* CsLiGd2O4 in Cmcm, (101) surface, from the bulk band edges: ML-DFT-r2SCAN valence band maximum below the vacuum level 4.24 eV
* Au2 Ba3 O6 in I4/mmm, (103) face, from the bulk band edges: ML-DFT-r2SCAN valence band maximum below the vacuum level 4.11 eV
* CaMoSeO6 in P21212, (001) surface, from the bulk band edges: ML-r2SCAN+rVV10 valence band maximum below the vacuum level 8.20 eV
* Rb4Li2AlGaO6 in P-1, (001) surface, from the bulk band edges: ML-DFT-HSE06 valence band maximum below the vacuum level 3.69 eV
* F4 K1 Sb1 in Pbam, (010) face, from the bulk band edges: ML-DFT-HSE06 valence band maximum below the vacuum level 7.35 eV
* H3 In1 in Cmcm, (001) face, from the bulk band edges: ML-DFT-r2SCAN valence band maximum below the vacuum level 6.31 eV
* C6 N3 Y1 in P-1, (01-1) face, from the bulk band edges: ML-DFT-HSE06 valence band maximum below the vacuum level 6.40 eV
* FeF$_2$·2H$_2$O in C2/m, (11-3) face, from the bulk band edges: ML-DFT-r2SCAN valence band maximum below the vacuum level 4.71 eV
* RbTaW2Se6 in P-62m, (11-21) surface, from the bulk band edges: ML-DFT-HSE06 valence band maximum below the vacuum level 4.88 eV
* cubic ScF$_3$, (100) face, from the bulk band edges: ML-r2SCAN+U valence band maximum below the vacuum level 11.24 eV
* Er1 F5 N1 in P-6m2, (11-20) face, from the bulk band edges: ML-DFT-HSE06 (remark: 4f levels left out) valence band maximum below the vacuum level 10.12 eV
* Ag5VO4F2 in Amm2, (010) surface, from the bulk band edges: ML-DFT-r2SCAN valence band maximum below the vacuum level 5.97 eV
* Ir2 S4 Zn1 in Fd-3m, (100) face, from the bulk band edges: ML-r2SCAN+rVV10 valence band maximum below the vacuum level 5.48 eV
* Bi1 Se2 in C2/m, (010) face, from the bulk band edges: ML-r2SCAN+rVV10 valence band maximum below the vacuum level 5.28 eV
* Ba3 O6 W1 in P2$_1$/c, (10-1) face, from the bulk band edges: ML-DFT-r2SCAN valence band maximum below the vacuum level 5.21 eV
* Ca5 Mo2 O32 Re6 in P-1, (010) face, from the bulk band edges: ML-DFT-HSE06 valence band maximum below the vacuum level 9.02 eV
* As1 Se1 in P2$_1$/c, (001) face, from the bulk band edges: ML-DFT-HSE06 valence band maximum below the vacuum level 5.59 eV
* CaCoO2 in P63/mmc, (10-13) surface, from the bulk band edges: ML-DFT-HSE06 valence band maximum below the vacuum level 4.54 eV
* PbZnO2 in P3121, (01-12) surface, from the bulk band edges: ML-DFT-HSE06 valence band maximum below the vacuum level 6.20 eV
* Cl4 K2 Pd1 in P4/mmm, (111) face, from the bulk band edges: ML-r2SCAN+rVV10 valence band maximum below the vacuum level 6.43 eV
* Ca2 Cl1 O4 V1 in Pbcm, (100) face, from the bulk band edges: ML-DFT-HSE06 valence band maximum below the vacuum level 8.07 eV
* Be3 Rb2 S4 in Ibam, (010) face, from the bulk band edges: ML-DFT-HSE06 valence band maximum below the vacuum level 4.76 eV
* Ba17 O46 Ti14 in Immm, (010) face, from the bulk band edges: ML-DFT-HSE06 valence band maximum below the vacuum level 4.77 eV
* Ba3 Ir1 O6 in P2$_1$/c, (10-1) face, from the bulk band edges: ML-DFT-r2SCAN valence band maximum below the vacuum level 4.55 eV
* monoclinic Y$_2$WO$_6$, (100) face, from the bulk band edges: ML-DFT-HSE06 valence band maximum below the vacuum level 7.59 eV
* Cl1 O8 Pb2 Se2 V1 in P2$_1$, (001) face, from the bulk band edges: ML-DFT-r2SCAN valence band maximum below the vacuum level 7.09 eV
* Ba3Tb2O5Br2 in I4/mmm, (001) surface, from the bulk band edges: ML-DFT-HSE06 (remark: 4f levels left out) valence band maximum below the vacuum level 6.66 eV
* Cd2Si2AsSb3 in C2, (100) surface, from the bulk band edges: ML-DFT-r2SCAN valence band maximum below the vacuum level 4.78 eV
* Hf1 Se3 Sn1 in Pm, (001) face, from the bulk band edges: ML-DFT-HSE06 valence band maximum below the vacuum level 5.22 eV
* Be1 S2 Sr1 in I-42d, (102) face, from the bulk band edges: ML-DFT-HSE06 valence band maximum below the vacuum level 5.55 eV
* Ge2 Hg1 O6 in P4$_2$/mnm, (101) face, from the bulk band edges: ML-r2SCAN+U valence band maximum below the vacuum level 7.22 eV
* Ge1 Si1 Te3 in P2$_1$/c, (110) face, from the bulk band edges: ML-DFT-HSE06 valence band maximum below the vacuum level 5.30 eV